Machine-learning estimates, not calculations

P4/mbm YB4(100) on Fd-3m Bi2Ru2O7(111) | estimated r2SCAN+rVV10 | interfacial work of separation 3.38 J/m^2
Ta(111) (Im-3m) deposited on PtIn2(111) (Fm-3m) | estimated r2SCAN+rVV10 | interfacial work of separation 3.96 J/m^2
ErMg(110) (Pm-3m) deposited on Ta2N(0001) (P-31m) | estimated r2SCAN+rVV10 | interfacial work of separation 3.76 J/m^2
NiSi2(110) (Fm-3m) deposited on PtIn2(111) (Fm-3m) | estimated r2SCAN+rVV10 | interfacial work of separation 1.61 J/m^2
Pt(001)/LaGaO3(100) | estimated r2SCAN+rVV10 (remark: this method failed a lab check: a work of adhesion's change between two substrates) | interfacial work of separation 1.8 J/m^2
F-43m TiNiSn(110) on Fd-3m MgAl2O4(110) | estimated r2SCAN+rVV10 | interfacial work of separation 2.02 J/m^2
P63/mmc WS2(0001) on P-4m2 AlInP2(100) [zincblende (110)] | estimated r2SCAN+rVV10 | interfacial work of separation 0.26 J/m^2
ZrB2(0001) (P6/mmm) deposited on BeS(110) (F-43m) | estimated r2SCAN+rVV10 (remark: this method failed a lab check: work of separation) | interfacial work of separation 2.18 J/m^2
Rh(110) (Fm-3m) deposited on Bi2Sn2O7(110) (Fd-3m) | estimated r2SCAN+rVV10 (remark: this method failed a lab check: work of separation) | interfacial work of separation 1.58 J/m^2
P63/mmc VP(10-10) on P6/mmm TaB2(10-12) | estimated r2SCAN+rVV10 | interfacial work of separation 2.7 J/m^2
HfRu(111) (Pm-3m) deposited on Mg2Ge(111) (Fm-3m) | estimated r2SCAN+rVV10 (remark: this method failed a lab check: work of separation) | interfacial work of separation 3.57 J/m^2
AgGaTe2(110) (I-42d) deposited on BiOF(001) (P4/nmm) | estimated r2SCAN+rVV10 | interfacial work of separation 0.34 J/m^2
ZrTe(11-20) (P-6m2) deposited on Pt(100) (Fm-3m) | estimated r2SCAN+rVV10 | interfacial work of separation 3.58 J/m^2
WN(10-10) (P-6m2) deposited on TiSb2(110) (I4/mcm) | estimated r2SCAN+rVV10 | interfacial work of separation 1.66 J/m^2
CuAl2(110) (I4/mcm) deposited on RuAl(111) (Pm-3m) | estimated r2SCAN+rVV10 | interfacial work of separation 5.13 J/m^2
LaMg(100) (Pm-3m) deposited on CaSnO3(001) (Pnma) | estimated r2SCAN+rVV10 (remark: this method failed a lab check: work of separation) | interfacial work of separation 3.58 J/m^2
SrTl(100) (Pm-3m) deposited on Ag3Sn(100) (Pmmn) | estimated r2SCAN+rVV10 | interfacial work of separation 1.59 J/m^2
Na(110) (Im-3m) deposited on Ir3Ge7(100) (Im-3m) | estimated r2SCAN+rVV10 | interfacial work of separation 1.45 J/m^2
TaP(103) (I4_1md) deposited on BaGeF6(01-12) (R-3m) | estimated r2SCAN+rVV10 (remark: this method failed a lab check: work of separation) | interfacial work of separation 0.85 J/m^2
Cmcm YGe3(010) on P63/mmc Ta2GaC(0001) | estimated r2SCAN+rVV10 | interfacial work of separation 4.72 J/m^2
KMgF3(100) (Pm-3m) deposited on Pr2O2S(01-11) (P-3m1) | estimated r2SCAN+rVV10 | interfacial work of separation 0.86 J/m^2
Hf(10-11) (P6_3/mmc) deposited on SrGa4O7(110) (C2/c) | estimated r2SCAN+rVV10 (remark: this method failed a lab check: work of separation) | interfacial work of separation 3.02 J/m^2
FeNi(001) (P4/mmm) deposited on Ta2N(11-2-1) (P-31m) | estimated r2SCAN+rVV10 | interfacial work of separation 4.26 J/m^2
RuGe(100) (P2_13) deposited on GaGeTe(0001) (R-3m) | estimated r2SCAN+rVV10 | interfacial work of separation 0.82 J/m^2
P-3m1 Zr5Te6(10-10) on Cmcm ScSi(010) | estimated r2SCAN+rVV10 | interfacial work of separation 1.27 J/m^2
Os(0001) on LaPO4(010) (monazite structure) | estimated r2SCAN+rVV10 (remark: this method failed a lab check: a work of adhesion's change between two substrates) | interfacial work of separation 0.65 J/m^2
TiNiSn(110) (F-43m) deposited on Sc2Te3(001) (Fddd) | estimated r2SCAN+rVV10 | interfacial work of separation 2 J/m^2
BaTiO3(110) (P4mm) deposited on TlBr(110) (Pm-3m) | estimated r2SCAN+rVV10 | interfacial work of separation 0.86 J/m^2
Ni3C(11-23) (R-3c) deposited on ZnF2(100) (P4_2/mnm) | estimated r2SCAN+rVV10 (remark: this method failed a lab check: work of separation) | interfacial work of separation 0.82 J/m^2
Fm-3m SrTe(100) on Fm-3m KCl(110) | estimated r2SCAN+rVV10 | interfacial work of separation 0.33 J/m^2
MgB2(0001) (P6/mmm) deposited on HfN(100) (Fm-3m) | estimated r2SCAN+rVV10 | interfacial work of separation 3.87 J/m^2
NbB2(10-11) (P6/mmm) deposited on Ta2Si(211) (I4/mcm) | estimated r2SCAN+rVV10 | interfacial work of separation 3.85 J/m^2